Be₂Ge₃P₈Sr₁₆ (Fmm2)
functional: ML-DFT-r2SCAN
εs: 20

CrO₆SnV (P4₂nm)
functional: ML-r2SCAN+U and HSE06
εs: 41

Na2AgAs (Cmcm)
functional: ML-DFT-r2SCAN
εs: 16

BrGaO₃Zr (C2/m)
functional: ML-DFT-HSE06
εs: 13

ordered ErSI₀.₄Br₀.₆O₄ (P1̄)
functional: ML-DFT-r2SCAN
εs: 9

AgF₄Li (C2/m)
functional: ML-r2SCAN and HSE06
εs: 6.2

HMn₄NaO₁₃P₂ (P3₁21)
functional: ML-r2SCAN+U and HSE06
εs: 10

ordered SiSn₂.₅Ge₁.₅Se₆ (P4̄2₁m)
functional: ML-r2SCAN and r2SCAN+rVV10
εs: 31

PbS₃Si (P3̄1m)
functional: ML-r2SCAN and r2SCAN+rVV10
εs: 23

CoSnNbO6 (P21212)
functional: ML-r2SCAN+U and HSE06
εs: 22

ordered In₀.₅Ga₀.₅Sb₀.₅As₀.₅ (I4̄2d)
functional: ML-r2SCANh
εs: 16

AgBa₂CuO₂₀Ta₆Zn₂ (R3c)
functional: ML-DFT-r2SCAN
εs: 69

AsBa₆N₂Sb (P1̄)
functional: ML-r2SCAN and r2SCAN+rVV10
εs: 28

Bi₂Mg₃O₁₈Pr₄ (P3̄1m)
functional: ML-DFT-r2SCAN
εs: 15

MoO₆U (P1)
functional: ML-r2SCAN+U
εs: 16

ordered Ge₀.₃₁₂₅Si₀.₆₈₇₅ (P1)
functional: ML-DFT-r2SCAN
εs: 13